Estimates, from a fitted model

compound | ML-estimated band gap energy [eV]
AuSeClS3 is 1.72
ZnB4Te7 [Pbca, orthorhombic] is 1.54
TiCoAs0.2Sb0.8 is 0.97
FeAs(TeO3)3 is 2.69
Tl2Cd0.9Mg0.1SnTe4 [I-42m, tetragonal] is 0.66
rubidium yttrium indium sulfide RbY0.9In0.1S2 is 3.75
Ce0.9Eu0.1O1.925 [Fm-3m] is 3.07
CsInSe2O6 is 4.59